Machine-learning estimates, not calculations

Q: What does ML-r2SCAN+rVV10 give for the La(111)/spinel-type ZnGa2O4(001) interface (remark: this method failed a lab check: a work of adhesion's change between two substrates)?
A: The work of separation is 2.02 J/m².